These calculated values have been blurred a little, so none is exact

{"formula": "monoclinic HfO2", "sg": "P21/c", "case": "nearest-neighbor pair of a Sr_Hf substitution and La at a Hf site", "xc": "approximate HSE06", "remark": "the host may rearrange around La_Hf–Sr_Hf(0); the host may rearrange around Sr_Hf(0)", "E_B (neutral) [eV]": 0.74}
{"formula": "monoclinic ZrO2", "sg": "P21/c", "case": "Ge on Zr's site next to Ta on Zr's site", "xc": "approximate HSE06", "binding energy with the Fermi level at mid-gap [eV]": 0.73}
{"formula": "α-Al2O3", "case": "Mg_Al-Mg_Al pair", "xc": "approximate HSE06", "energy lowering upon pairing, Mg_Al(-1) + Mg_Al(0) → Mg_Al–Mg_Al(-1) [eV]": 0.13}
{"formula": "silicon", "case": "Ga replacing a Si atom paired with a vacant Si site", "xc": "approximate HSE06", "binding energy for all-neutral constituents [eV]": 1.6}
{"formula": "Hf0.5Zr0.5O2 in hafnia's polar orthorhombic form, with Hf and Zr in alternate (001) planes", "case": "Ga on the Hf sublattice and Ga occupying one Hf site on neighbouring sites", "xc": "approximate HSE06", "charge-conserving binding energy for Ga_Hf(-1) + Ga_Hf(-1) → Ga_Hf–Ga_Hf(-2) [eV]": -0.07}
{"formula": "4H-SiC", "case": "nearest-neighbor pair of a Sc_Si substitution and a boron atom occupying a carbon site", "xc": "approximate HSE06", "remark": "B_C–Sc_Si(+3) can rearrange into a lower defect; B_C–Sc_Si(+3) has rearranged away from the named sites; B_C–Sc_Si can rearrange into a lower defect", "pair binding energy (B_C(+1) + Sc_Si(0) + 2 h⁺ → B_C–Sc_Si(+3)) [eV]": 1.82}
{"formula": "wurtzite GaN", "sg": "P63mc", "case": "Cd_Ga-Mg_Ga complex", "xc": "approximate HSE06", "binding energy (positive if they attract) (Fermi level at the conduction band's bottom) [eV]": -0.61}
{"formula": "3C-GaP", "case": "sulfur atom occupying a phosphorus site next to a vacant phosphorus site", "xc": "approximate HSE06", "remark": "S_P–v_P(-1) can rearrange into a lower defect; the host may rearrange around S_P–v_P(-1); S_P–v_P can rearrange into a lower defect; v_P can rearrange into a lower defect", "binding energy (attraction positive) for S_P(+1) + v_P(-2) → S_P–v_P(-1) [eV]": 0.82}
{"formula": "β-Si3N4", "case": "nearest-neighbour pair of Ti substituting for Si and a vacancy left by a missing Si atom", "xc": "approximate HSE06", "remark": "Ti_Si–v_Si(0) can rearrange into a lower defect; the host may rearrange around Ti_Si–v_Si(0); Ti_Si–v_Si can rearrange into a lower defect; v_Si can rearrange into a lower defect", "binding energy, neutral complex from neutral partners [eV]": 0.39}
{"formula": "β-Ga2O3", "case": "single Li atom replacing Ga next to Be on the Ga sublattice", "xc": "approximate HSE06", "remark": "the host may rearrange around Be_Ga–Li_Ga(+1)", "pair binding energy (Be_Ga(0) + Li_Ga(+1) → Be_Ga–Li_Ga(+1)) [eV]": 1.04}
{"formula": "zinc-blende GaAs", "sg": "F-43m", "case": "copper substituting for gallium next to the arsenic vacancy", "xc": "approximate HSE06", "remark": "v_As can rearrange into a lower defect", "binding energy for E_F pinned at mid-gap [eV]": 0.9}
{"formula": "cubic Y2O3", "case": "Ge_Y-Ge_Y complex", "xc": "approximate HSE06", "energy gain upon Ge_Y(-1) + Ge_Y(+1) → Ge_Y–Ge_Y(0) [eV]": 1.14}
{"formula": "quartz-type GeO2", "case": "N at a site normally held by O adjacent to a single H interstitial", "xc": "approximate HSE06", "complex binding energy for total charge 0 [eV]": 2.52}
{"formula": "alpha-quartz SiO2", "sg": "P3221", "case": "C on O's site next to S on O's site", "xc": "approximate HSE06", "remark": "the host may rearrange around C_O–S_O(+2)", "binding energy for C_O(+2) + S_O(0) → C_O–S_O(+2) [eV]": 2.24}